Calculated results with some random noise added

Q: What does approximate HSE06 give for the Hf-on-Al substitution in the first coordination shell of N occupying one O site in corundum (Al2O3)?
A: The 0/-1 thermodynamic level (from VBM) is 7.21 eV.